Surrogate-model predictions

{"compound": "zinc-blende AlAs", "space_group": "F-43m", "system": "W on Al's site next to a vacancy of Al", "method": "ML-predicted hybrid DFT (HSE06)", "pair binding energy for W(Al)⁺¹ + V(Al)⁻² ⇌ (W(Al)-V(Al))⁻¹ (positive if bound) [eV]": 1.5}
{"compound": "fluorite ceria", "system": "defect pair of a tellurium substitutional on oxygen and an arsenic substitutional on oxygen (Te(O)–As(O))", "method": "ML-predicted hybrid DFT (HSE06)", "pair binding energy for As(O)⁺⁵ + Te(O)⁰ ⇌ (As(O)-Te(O))⁺⁵ (positive if bound) [eV]": 1.3}
{"compound": "MgO (magnesium oxide)", "space_group": "Fm-3m", "system": "defect pair of a sulfur substitutional on oxygen and a germanium substitutional on magnesium (S(O)–Ge(Mg))", "method": "estimated hybrid DFT (HSE06)", "pair binding energy for neutral pair from neutral constituents (positive if bound) [eV]": 0.68}
{"compound": "zircon (ZrSiO4)", "system": "defect pair of interstitial cobalt and a magnesium substitutional on zirconium (Co(i)–Mg(Zr))", "method": "estimated hybrid DFT (HSE06)", "pair binding energy for Mg(Zr)⁻¹ + Co(i)⁺² ⇌ (Mg(Zr)-Co(i))⁺¹ (positive if bound) [eV]": 2.95}
{"compound": "4H-silicon carbide", "space_group": "P6_3mc", "system": "defect pair of interstitial nickel and a germanium substitutional on carbon (Ni(i)–Ge(C))", "method": "ML-hybrid DFT (HSE06)", "pair binding energy for Ge(C)⁰ + Ni(i)⁰ ⇌ (Ge(C)-Ni(i))⁰ (positive if bound) [eV]": 0.27}
{"compound": "quartz (silica)", "space_group": "P3_221", "system": "defect pair of interstitial iron and an antimony substitutional on silicon (Fe(i)–Sb(Si))", "method": "ML-hybrid DFT (HSE06)", "pair binding energy for Sb(Si)⁺¹ + Fe(i)⁰ ⇌ (Sb(Si)-Fe(i))⁺¹ (positive if bound) [eV]": 1.12}
{"compound": "α-tin monoxide", "space_group": "P4/nmm", "system": "defect pair of a tin self-interstitial and a silicon substitutional on tin (Sn(i)–Si(Sn))", "method": "ML-predicted hybrid DFT (HSE06)", "pair binding energy for Si(Sn)⁰ + Sn(i)⁺² ⇌ (Si(Sn)-Sn(i))⁺² (positive if bound) [eV]": 0.87}
{"compound": "fluorite calcium fluoride", "system": "defect pair of interstitial hydrogen and a phosphorus substitutional on calcium (H(i)–P(Ca))", "method": "ML-estimated hybrid DFT (HSE06)", "pair binding energy for P(Ca)⁺¹ + H(i)⁻¹ ⇌ (P(Ca)-H(i))⁰ (positive if bound) [eV]": 3.36}
{"compound": "α-alumina", "space_group": "R-3c", "system": "defect pair of interstitial vanadium and a zirconium substitutional on aluminum", "method": "ML-estimated hybrid DFT (HSE06)", "pair binding energy for Zr(Al)⁰ + vanadium(i)⁰ ⇌ (Zr(Al)-vanadium(i))⁰ (positive if bound) [eV]": 1.67}
{"compound": "bixbyite indium oxide", "space_group": "Ia-3", "system": "defect pair of interstitial nickel and an indium self-interstitial (Ni(i)–In(i))", "method": "surrogate hybrid DFT (HSE06)", "pair binding energy for neutral pair from neutral constituents (positive if bound) [eV]": 0.42}
{"compound": "wurtzite GaN", "space_group": "P63mc", "system": "Mg on Ga's site next to interstitial vanadium (V, which isn't a vacancy)", "method": "ML-estimated hybrid DFT (HSE06)", "pair binding energy for EF at the VBM (positive if bound) [eV]": 1.79}
{"compound": "monoclinic HfO2", "space_group": "P21/c", "system": "In on Hf's site next to Nb on Hf's site", "method": "estimated hybrid DFT (HSE06)", "pair binding energy for In(Hf)⁻¹ + Nb(Hf)⁰ ⇌ (In(Hf)-Nb(Hf))⁻¹ (positive if bound) [eV]": 0.07}
{"compound": "HfZrO4 (HZO)", "space_group": "Pc", "system": "defect pair of interstitial nitrogen and a silicon substitutional on zirconium (N(i)–Si(Zr)), an ordered alloy", "method": "estimated hybrid DFT (HSE06)", "pair binding energy for Fermi level at the host's own trapped hole's level (positive if bound) [eV]": 2.08}
{"compound": "2H-MoS2", "space_group": "P63/mmc", "system": "interstitial F next to interstitial H", "method": "ML-estimated hybrid DFT (HSE06)", "pair binding energy for EF at midgap (positive if bound) [eV]": 0.95}
{"compound": "wurtzite AlN", "space_group": "P63mc", "system": "Sc on Al's site next to Y on Al's site", "method": "estimated hybrid DFT (HSE06)", "pair binding energy for neutral pair from neutral constituents (positive if bound) [eV]": -0.06}
{"compound": "hexagonal La2O3", "space_group": "P-3m1", "system": "Ga on La's site next to Re on La's site", "method": "ML-estimated hybrid DFT (HSE06)", "pair binding energy for Ga(La)⁰ + Re(La)⁺³ ⇌ (Ga(La)-Re(La))⁺³ (positive if bound) [eV]": 0.5}
{"compound": "cuprite (cuprous oxide)", "system": "defect pair of interstitial vanadium and interstitial carbon", "method": "ML-predicted hybrid DFT (HSE06)", "pair binding energy for neutral pair from neutral constituents (positive if bound) [eV]": 3.04}
{"compound": "beta-Ga2O3", "space_group": "C2/m", "system": "Zn on Ga's site next to interstitial vanadium (V, which isn't a vacancy)", "method": "ML-hybrid DFT (HSE06)", "pair binding energy for Zn(Ga)⁻¹ + vanadium(i)⁺² ⇌ (Zn(Ga)-vanadium(i))⁺¹ (positive if bound) [eV]": 1.16}
{"compound": "cubic zinc sulfide", "system": "defect pair of a carbon substitutional on sulfur and a beryllium substitutional on zinc (C(S)–Be(Zn))", "method": "surrogate hybrid DFT (HSE06)", "pair binding energy for Be(Zn)⁰ + C(S)⁺² ⇌ (Be(Zn)-C(S))⁺² (positive if bound) [eV]": 0.69}
{"compound": "rutile tin dioxide", "space_group": "P4_2/mnm", "system": "defect pair of a silicon substitutional on tin and a silicon substitutional on tin (Si(Sn)–Si(Sn))", "method": "ML-predicted hybrid DFT (HSE06)", "pair binding energy for Si(Sn)⁺¹ + Si(Sn)⁺¹ ⇌ (Si(Sn)-Si(Sn))⁺² (positive if bound) [eV]": 0.52}
{"compound": "diamond-cubic germanium", "space_group": "Fd-3m", "system": "defect pair of vanadium at a substitutional site and aluminum at a substitutional site", "method": "ML-estimated hybrid DFT (HSE06)", "pair binding energy for Al(Ge)⁻¹ + vanadium(Ge)⁺¹ ⇌ (Al(Ge)-vanadium(Ge))⁰ (positive if bound) [eV]": 0.47}
{"compound": "baddeleyite (zirconia)", "system": "defect pair of interstitial lithium and an aluminum substitutional on zirconium (Li(i)–Al(Zr))", "method": "ML-estimated hybrid DFT (HSE06)", "pair binding energy for neutral pair from neutral constituents (positive if bound) [eV]": 5.15}
{"compound": "h-BN", "space_group": "P63/mmc", "system": "Mn on B's site next to interstitial Li", "method": "estimated hybrid DFT (HSE06)", "pair binding energy for EF at the CBM (positive if bound) [eV]": 1.6}
{"compound": "α-quartz GeO2", "space_group": "P3121", "system": "As on O's site next to interstitial Mn", "method": "ML-estimated hybrid DFT (HSE06)", "pair binding energy for EF at the CBM (positive if bound) [eV]": 0.56}